Estimates for ideal, clean interfaces

crystal	functional	remark	interfacial work of separation [J/m²]
hexagonal molybdenum diselenide (0001)/trigonal Ho2O2Se (0001) interface	ML-estimated r2SCAN+rVV10	-	0.4
I4/m Nb5Te4(100) on P6/mmm BaAg5(11-21)	ML-estimated r2SCAN+rVV10	-	0.6
Pbam Ru5Si3(110) on P4/nmm LaCuOS(102)	ML-estimated r2SCAN+rVV10	this method failed a lab check: work of separation	2
hexagonal nickel antimonide (10-10)/rhombohedral magnesium cyanamide (11-20) interface	ML-estimated r2SCAN+rVV10	this method failed a lab check: work of separation	0.4
orthorhombic BiTi8O7 (010)/tetragonal molybdenum disilicide (101) interface	ML-estimated r2SCAN+rVV10	-	2
hexagonal hafnium diboride (0001)/cubic silicon (110) interface	ML-estimated r2SCAN+rVV10	this method failed a lab check: work of separation	4.3
orthorhombic zirconium pentatelluride (010)/hexagonal lanthanum bromide (10-10) interface	ML-estimated r2SCAN+rVV10	this method failed a lab check: work of separation	0.2
hexagonal strontium (10-11)/trigonal CaMg2As2 (10-11) interface	ML-estimated r2SCAN+rVV10	this method failed a lab check: work of separation	1.1
hexagonal chromium aluminum carbide (0001)/hexagonal zirconium monotelluride (11-20) interface	ML-estimated r2SCAN+rVV10	-	2.9
cubic LaPd3 (111)/trigonal Co2AlSi2 (0001) interface	ML-estimated r2SCAN+rVV10	-	3
orthorhombic chrome carbide (100)/cubic lead titanate (110) interface	ML-estimated r2SCAN+rVV10	this method failed a lab check: work of separation	2.7
tetragonal CuAu (001)/hexagonal SrAg5 (0001) interface	ML-estimated r2SCAN+rVV10	-	2.6
Pm-3n W(100) on P6/mmm YGa2(0001)	ML-estimated r2SCAN+rVV10	-	3.5
monoclinic molybdenum dioxide (010)/hexagonal osmium (10-11) interface	ML-estimated r2SCAN+rVV10	-	2.8
hexagonal zinc (0001)/tetragonal yttrium disilicide (101) interface	ML-estimated r2SCAN+rVV10	-	1.7
Cmcm Fe3Al2Si4(010) on P3121 Te(10-10)	ML-estimated r2SCAN+rVV10	this method failed a lab check: work of separation	2.1